Values estimated by a neural network for real and hypothetical materials

1L-MoTe₂/PdBi₂ interface by ML-r2SCAN+rVV10 => work of separation without relaxation 0.35 J/m²
1L-WSSe (S side down)/NiSi₂(111) interface by ML-r2SCAN+rVV10 => work of separation without relaxation 0.35 J/m²
1L-MoSi₂N₄/NiTe₂ interface by ML-r2SCAN+rVV10 => work of separation without relaxation 0.29 J/m²
1L-PdS₂/ZrSiS interface by ML-r2SCAN+rVV10 => work of separation without relaxation 0.29 J/m²
1L-MoSSe (Se side down)/Sn(100) interface by ML-r2SCAN+rVV10 => work of separation without relaxation 0.41 J/m²
monolayer ZrNCl on Ag(111) by ML-r2SCAN+rVV10 => work of separation without relaxation 0.42 J/m²
1L-MoSe₂/NiTe₂ interface by ML-r2SCAN+rVV10 => work of separation without relaxation 0.30 J/m²
1L-SnSe₂/MoSi₂(110) interface by ML-r2SCAN+rVV10 => work of separation without relaxation 2.28 J/m²
1L-BiOI/1T-TaSe₂ interface by ML-r2SCAN+rVV10 => work of separation without relaxation 0.24 J/m²
1L-PtTe₂/ZrSiSe interface by ML-r2SCAN+rVV10 => work of separation without relaxation 0.32 J/m²
1L-PtS₂/CuZn(110) interface by ML-r2SCAN+rVV10 => work of separation without relaxation 0.99 J/m²
1L-PdS₂/Cu(111) interface by ML-r2SCAN+rVV10 => work of separation without relaxation 1.29 J/m²
monolayer WSSe (S side down) on Rh(111) by ML-r2SCAN+rVV10 => work of separation without relaxation 1.43 J/m²
monolayer ZrNCl on Bi(01-12) by ML-r2SCAN+rVV10 => work of separation without relaxation 0.25 J/m²
1L-WSSe (S side down)/Y(10-10) interface by ML-r2SCAN+rVV10 => work of separation without relaxation 2.60 J/m²
monolayer SnS on HfSiS by ML-r2SCAN+rVV10 => work of separation without relaxation 0.35 J/m²
monolayer SnS2 on Ta(111) by ML-r2SCAN+rVV10 => work of separation without relaxation 8.95 J/m²
1L-MoSi₂N₄/NbSe₂ interface by ML-r2SCAN+rVV10 => work of separation without relaxation 0.30 J/m²
monolayer TiS3 on Pb(100) by ML-r2SCAN+rVV10 => work of separation without relaxation 0.43 J/m²
monolayer InSe on In(001) by ML-r2SCAN+rVV10 => work of separation without relaxation 0.32 J/m²
1L-PtSe₂/VSe₂ interface by ML-r2SCAN+rVV10 => work of separation without relaxation 0.30 J/m²
1L-h-BN/AuIn₂(111) interface by ML-r2SCAN+rVV10 => work of separation without relaxation 0.28 J/m²
1L-SnSe₂/Bi(01-12) interface by ML-r2SCAN+rVV10 => work of separation without relaxation 0.41 J/m²
1L-GeS/NiTe₂ interface by ML-r2SCAN+rVV10 => work of separation without relaxation 0.36 J/m²